PaAlO4 in I41/a, Pa on Al's site, in the growth that favours it most / ML-r²SCAN with HSE06 band edges (remark: further charges may be stable) / formation energy for EF in the middle of the band gap: -0.4 eV